Surrogate-model predictions

Formula  Functional  Work of separation [J/m²]
BaS(100) with a HfSe2(0001) overlayer  surrogate r2SCAN+rVV10  0.4